According to ML-r²SCAN+U+rVV10, Cs2NiI4Br2 (P-1) has a ΔE to next VB (same spin) of 0.080 eV. At the ML-r²SCAN+U level, monoclinic LiMn(CrO4)(OH) (P2_1/c) shows a ΔE to next VB (same spin) of 0.030 eV. According to ML-r²SCAN+U, Ti3V2In3Sn3F27 (P-1) has a ΔE to next VB (same spin) of 0.055 eV. According to ML-r²SCAN+U, rhombohedral Y2CoTiO6 (R3) has a ΔE to next VB (same spin) of 0.010 eV. At the ML-r2SCAN level, triclinic CuP4O11 (P-1) shows a ΔE to next VB (same spin) of 0.062 eV. According to ML-r2SCAN, Rb6Cu9(VO4)8 (P-1) has a ΔE to next VB (same spin) of 0.014 eV. According to ML-r²SCAN+U, Cr2BrCl3 (Pm) has a ΔE to next VB (same spin) of 0.048 eV. According to ML-r²SCAN+U, rhombohedral Ca3HfMnO6 (R-3c) has a ΔE to next VB (same spin) of 0.000 eV. At the ML-r2SCAN level, orthorhombic ordered Cs2MnGeTe1.2Se0.8S2 (Fmm2) shows a ΔE to next VB (same spin) of 0.021 eV. According to ML-r2SCAN, cubic NaFeCr4Se8 (F-43m) has a ΔE to next VB (same spin) of 0.004 eV. At the ML-r²SCAN+U+rVV10 level, trigonal NiSnCl6 (P-31c) shows a ΔE to next VB (same spin) of 0.001 eV. At the ML-r²SCAN+U level, Hf7Zn2CuHg7F48 (P3m1) shows a ΔE to next VB (same spin) of 0.440 eV.